Q: What does ML-r²SCAN give for a BaMg/amorphous HfO2 gate stack, with 2 O/nm² at the interface (remark: a learned potential made the glass)?
A: The ideal work of separation with unrelaxed surfaces is 2.6 J/m².

Q: What does ML-r²SCAN give for Ag3Nb2Ti6As5 [R-3]?
A: The Drude plasma frequency is 1.9 eV.

Q: What does ML-r²SCAN give for the (210) surface of AlPt3N [Pm-3m]?
A: The work function Φ is 5.1 eV.

Q: What does ML-r2SCAN+rVV10 give for the (11-21) surface of Pu2KBr6 [P-31m]?
A: The surface energy γ is 0.2 J/m².

Task: estimate the ML-r2SCAN+rVV10 result for amorphous silver-hafnium-selenium (36 at.% Ag, 29 at.% Hf and 35 at.% Se) (remark: a learned potential made the glass).
Answer: energy of formation ΔEf -0.6 eV atom⁻¹

Q: What does ML-r2SCAN+rVV10 give for CaBa3Te4 [P-1]?
A: The electron effective mass m* is 0.4 m₀.

Task: estimate the ML-r²SCAN result for a neutral O vacancy (V_{O}) in Ta2Ir2Ba3KO12 [Pn-3m] (oxygen-rich environment).
Answer: ΔEf 4.4 eV

Task: estimate the ML-r²SCAN result for Cr and Mn on each other's sites in ErCr4Mn2 [Pnnm] (charge: 0).
Answer: total energy change on exchanging the positions of two nearby atoms 0.1 eV

Task: estimate the ML-r²SCAN result for Zn2Ni2Si3 [C2/m].
Answer: modulus of rigidity (G) 60 GPa

Q: What does ML-r2SCANh give for Al26HgAs26Te [F-43m]?
A: The enthalpy of formation is -0.6 eV atom⁻¹.

Q: What does ML-HSE06+SOC give for Hg0.375Mg0.625Te/CdSe0.25Te0.75 on CdTe(001) (remark: this method failed a lab check)?
A: The CBO (CdSe0.25Te0.75 − Hg0.375Mg0.625Te) is -0.3 eV.

Q: What does ML-r2SCAN+rVV10 give for Ba3Sr2CaS6 [C2/m] (remark: without LO-TO splitting)?
A: The maximum zone-center phonon frequency (no LO-TO splitting) is 257 1/cm.

Q: What does ML-r2SCAN with HSE06's shift give for amorphous As63Se37 (remark: a learned potential made the glass; this method failed a lab check)?
A: The predicted optical band gap (Tauc) is 1.2 eV.

Q: What does ML-r2SCAN+rVV10 give for coronene (C24H12)?
A: The effective mass of holes is 2.9 m₀.

Task: estimate the ML-RPBE result for the (001) surface of Ga3Pt9Er2 [I4/mmm].
Answer: ΔE_O (RPBE) 1.3 eV

Q: What does ML-r²SCAN give for the (001) surface of Hf2BSb3 [P-4m2]?
A: The DFT-r2SCAN adsorption energy of atomic sulfur is -0.7 eV.

Q: What does ML-r2SCAN+rVV10 give for the (311) surface of SnTiRu2 [Fm-3m]?
A: The surface energy γ is 2.9 J/m².

Q: What does ML-r²SCAN give for C6H13NO3 [P-1]?
A: The ε_inf is 2.4.

Q: What does ML-HSE06+SOC give for GaAs/Al0.0625Ga0.9375As on GaP(001) (remark: this method failed a lab check)?
A: The CBO (Al0.0625Ga0.9375As − GaAs) is 0.0 eV.

Task: estimate the ML model of a dielectric-dependent hybrid+SOC result for the AgNb0.75Ta0.25O3/PbTiO3 interface, pseudomorphic on SrTiO3(001) (remark: this method failed a lab check).
Answer: VBO (AgTa0.25Nb0.75O3 − PbTiO3) -0.3 eV

Task: estimate the ML-r2SCAN+rVV10 result for AlN(10-10) (P6_3mc) covered by SrAg5(11-21) (P6/mmm) (remark: this method failed a lab check).
Answer: work of separation (WoS) 1.5 J/m²

Task: estimate the ML-r2SCAN+rVV10 result for the Cd–O exchange defect in Cd4OSe3 [P-43m] (charge: 0).
Answer: total energy change on exchanging the positions of two nearby atoms 4.2 eV

Q: What does ML-HSE06 give for F vacancy in CaSn2F6 [P-1] (remark: further charges may be stable)?
A: The (0/+1) donor level above the valence band is 3.1 eV.

Q: What does ML-r2SCAN+rVV10 give for ZnTlCsCl4 [P2_1/m] (remark: without LO-TO splitting)?
A: The maximum zone-center phonon frequency (no LO-TO splitting) is 313 1/cm.

Q: What does ML-r2SCAN+rVV10 give for BiAgTeSe [P6_3mc]?
A: The effective mass of holes is 0.9 m₀.

Task: estimate the ML-r2SCAN+rVV10 result for MnTiTe4 [P2/m].
Answer: Drude plasma frequency 2.9 eV

Task: estimate the ML model of the study of a defect (r2SCAN+rVV10, against HSE06's band edges) result for Mo at the Se position (Mo_{Se}) in TaCu3Se4 [P-43m] (remark: further charges may be stable).
Answer: E_form (mid-gap Fermi level, growth conditions favoring the defect) 4.5 eV

Task: estimate the ML-HSE06 with spin-orbit coupling result for Al2Pd3Mg [C2/m].
Answer: predicted VBM–CBM gap 0.0 eV

Q: What does ML-r²SCAN give for the (0001) surface of HfBaF6 [P6_3/mcm] (from the bulk band edges)?
A: The VBM depth below vacuum is 9.1 eV.

Q: What does ML-r2SCAN+rVV10 with HSE06 band edges give for a ZrSiS contact to GaTe monolayer (remark: this method failed a lab check)?
A: The Schottky barrier to the conduction band is 1.2 eV.

Task: estimate the ML-r²SCAN result for Ga2Zn3Se6 [R3] (T = 300 K).
Answer: kL (no isotope scattering) 6 W/m·K

Task: estimate the ML-r²SCAN result for the (010) surface of ZrAgKS3 [Cmcm].
Answer: VBM depth below vacuum 2.7 eV